Rough figures, taken from calculations and perturbed at random.

As for the Cu2CdSiS4 (010) [Pmn21]/Cu2MgSiS4 (010) [Pmn21] interface, the valence band offset (Cu2CdSiS4 relative to Cu2MgSiS4) with approximate r²SCAN+rVV10 with HSE06 band edges comes out at 0.26 eV.
For the Sr–vacancy pair moving on the Zr sublattice in monoclinic zirconium(IV) oxide (P21/c, 6- charge state) (remark: The guest and the vacancy have formal charges of one sign, so they may repel, and be kept together only by the definition), the ΔEm ([0 1 0] direction) at the approximate HSE level of theory is about 3.33 eV.
As for the a-Al2O3/largely disordered Tl3Cr interface, with 4.5 O/nm² at the interface (remark: a learned potential made the glass), the unrelaxed work of adhesion with approximate r²SCAN comes out at about 1.91 J/m².
In the approximate HSE description of diffusion of interstitial Cu in rutile tin(IV) oxide (P42/mnm, 1+ charge state), the ΔEm ([0 0 1] direction) is 0.05 eV.
In the approximate r²SCAN description of the Cr–vacancy pair moving on the Ru sublattice in hcp elemental ruthenium (P63/mmc), the diffusivity activation energy EA is about 4.93 eV.
According to approximate HSE, the complex binding energy (energy cost of separating the pair) for Al_Ga× + Ca_Ga• → (Al_Ga-Ca_Ga)• for the (Al_Ga + Ca_Ga) complex in wurtzite gallium mononitride equals about 0.02 eV.
Checked the approximate HSE complex binding energy (energy cost of separating the pair) for neutral defects for B on C's site next to a vacancy of C in 3C-SiC (F-43m) and got 1.8 eV.
The approximate r²SCAN+rVV10 with HSE06 band edges value of the valence band offset (PtS2 relative to Mo0.25W0.75S2) for a vertical Mo0.25W0.75S2/PtS2 heterostructure of monolayers (remark: this method failed a lab check: barrier for holes) is about -1.2 eV.
The approximate r²SCAN prediction for the 2D migration barrier in the (0 0 1) plane of Ni migration by the interstitial mechanism in LiTaO3 (R3c, rhombohedral, charge +2, unpaired electrons: 2) is 1.90 eV.
For diffusion of interstitial In in zircon-type hafnium(IV) silicate (I41/amd, 1+ charge state), the ΔEm ([0 0 1] direction) expected from approximate r²SCAN is 0.11 eV.
For reference, the approximate HSE trap depth Ec − Et (+1/0) for the (Cl_C + N_C) complex in 4H-carborundum is about 0.46 eV.
For bismuth occupying the arsenic site at the boundary between the In0.5Al0.5As layer and the underlying In0.5Ga0.5As(001) (2D concentration of 1.44×10¹⁴ atoms per cm²), the ΔE (substituting for As in bulk In0.5Al0.5As, relative to the main interface site) at the approximate HSE level of theory is 0.2 eV.
Approximate r²SCAN+rVV10 predicts the W_sep for ScF3 (110) [Pm-3m] with a HfZrO4 (101) [P-1] [baddeleyite (-101)] overlayer to be 1.35 J/m².
Next is the BaPdS2 (010) [Cmcm]/ZnF2 (101) [P42/mnm] interface, where approximate r²SCAN+rVV10 with HSE06 band edges puts the valence band offset (BaPdS2 relative to ZnF2) at about 3.66 eV.
Based on approximate r²SCAN, the highest saddle-point energy for solute jumps for the Co–vacancy pair moving on the Ti sublattice in rock-salt titanium(IV) carbide (Fm-3m) (remark: The search reached its limit of time before it had tried every likely hop, so a lower path is likelier than usual; The C atoms round a vacancy of Ti can bond to each other in many ways, of which a search meets only some) is estimated at 6.60 eV.
The short answer is that the approximate HSE metastable trap level Et − Ev (+2/+1) for the (Ga_Cd + H_i) complex in cubic cadmium(II) telluride is 0.30 eV.
